Estimated by a model fitted to DFT

Crystal & Theory & Remark & Work of separation [J/m²] \\
\hline
I4/mcm Ta2Ni(110) on R-3m As(0001) & ML-r2SCAN+rVV10 & - & 3.32 \\
F$\bar{4}$3m AlP (100)/Cmcm La$_{3}$TaO$_{7}$ (100) & ML-r2SCAN+rVV10 & - & 2.02 \\
Fm-3m TiC(100) on I-42d AgInS2(101) & ML-r2SCAN+rVV10 & this method failed a lab check: work of separation & 0.88 \\
P6$_{3}$/mmc Ti$_{2}$AlC (0001)/R$\bar{3}$m Ca$_{2}$Pt$_{3}$O$_{8}$ (0001) & ML-r2SCAN+rVV10 & this method failed a lab check: work of separation & 6.96 \\
I4/mmm NbPd3(001) on P63/mmc Pt2Si3(0001) & ML-r2SCAN+rVV10 & - & 3.73 \\
Pm-3m TmAu(110) on P42/nmc HfO2(100) & ML-r2SCAN+rVV10 & this method failed a lab check: work of separation & 2.39 \\
P6$_{3}$/mmc PtSb (10$\bar{1}$0)/P4/mmm Ba$_{2}$Nb$_{5}$O$_{9}$ (001) & ML-r2SCAN+rVV10 & - & 1.17 \\
Pm$\bar{3}$m NdHg (111)/Pm$\bar{3}$m TiIr$_{3}$ (111) & ML-r2SCAN+rVV10 & - & 3.32 \\
Im$\bar{3}$m Cs (111)/F$\bar{4}$3m AlSb (111)A & ML-r2SCAN+rVV10 & this method failed a lab check: work of separation & 0.69 \\
P-3m1 Mg3Nb6O11(11-20) on Fd-3m Bi2Sn2O7(110) & ML-r2SCAN+rVV10 & - & 2.48 \\
R$\bar{3}$m Sb (0001)/P6$_{3}$/mmc Li$_{3}$P (10$\bar{1}$0) & ML-r2SCAN+rVV10 & this method failed a lab check: work of separation & 0.41 \\
P4/mbm YB$_{4}$ (001)/P4$_{1}$2$_{1}$2 SiO$_{2}$ (001) & ML-r2SCAN+rVV10 & this method failed a lab check: work of separation & 3.22 \\